ML-r2SCAN+rVV10 gives amorphous W₀.₉₆Al₀.₀₄Ox (remark: a learned potential made the glass) a density ρ of 5.3 g cm⁻³.

ML-r2SCAN+rVV10 predicts that amorphous Te₀.₄₂Ge₀.₃₉Se₀.₁₉ (remark: a learned potential made the glass) has a density ρ of 5.1 g cm⁻³.

ML-r2SCAN+rVV10 predicts that amorphous Ga₀.₄₁La₀.₃₄W₀.₂₅O₁.₈₈ (remark: a learned potential made the glass) has a density ρ of 6.0 g cm⁻³.

ML-r2SCAN+rVV10 gives amorphous hafnium silicon aluminum oxynitride (Hf₀.₇₂Si₀.₂Al₀.₀₈O₀.₇₈₄N₀.₇₈₄) (remark: a learned potential made the glass) a density ρ of 8.4 g cm⁻³.

ML-r2SCAN+rVV10 predicts that amorphous B₀.₉₁Al₀.₀₅Sn₀.₀₄Ox (remark: a learned potential made the glass) has a density ρ of 2.1 g cm⁻³.

ML-r2SCAN+rVV10 predicts that amorphous Si₀.₈₄W₀.₁₂Zr₀.₀₄Ox (remark: a learned potential made the glass) has a density ρ of 2.9 g cm⁻³.

ML-r2SCAN predicts that amorphous Co66B14Hf20 (remark: a learned potential made the glass) has a density ρ of 10.6 g cm⁻³.

ML-r2SCAN+rVV10 predicts that melt-quenched amorphous Si<sub>16.9</sub>Hf<sub>14.7</sub>Zr<sub>6</sub>O<sub>36.8</sub>N<sub>25.6</sub> (remark: a learned potential made the glass) has a density ρ of 6.1 g cm⁻³.

ML-r2SCAN+rVV10 gives amorphous Si7Te64Se29 (remark: a learned potential made the glass) a density ρ of 5.1 g cm⁻³.

ML-r2SCAN+rVV10 gives amorphous Se₀.₆₈Ga₀.₁₉Te₀.₀₈Mg₀.₀₅ (remark: a learned potential made the glass) a density ρ of 4.6 g cm⁻³.

ML-r2SCAN+rVV10 gives amorphous Ge74Mn8S18 (remark: a learned potential made the glass) a density ρ of 4.8 g cm⁻³.

ML-r2SCAN+rVV10 gives amorphous Bi85Lu15 oxynitride with 42% N (remark: a learned potential made the glass) a density ρ of 8.3 g cm⁻³.

ML-r2SCAN+rVV10 predicts that amorphous Cu81Si19 oxide (remark: a learned potential made the glass) has a density ρ of 4.8 g cm⁻³.

ML-r2SCAN+rVV10 predicts that amorphous As29Sn63S8 (remark: a learned potential made the glass) has a density ρ of 5.8 g cm⁻³.

ML-r2SCAN+rVV10 predicts that amorphous Ta₀.₄₂Al₀.₃₃In₀.₁₇Si₀.₀₈O₁.₉₆ (remark: a learned potential made the glass) has a density ρ of 6.0 g cm⁻³.

ML-r2SCAN+rVV10 gives amorphous Si₀.₆₂Ta₀.₂₆W₀.₁₂O₂.₂₅ (remark: a learned potential made the glass) a density ρ of 4.1 g cm⁻³.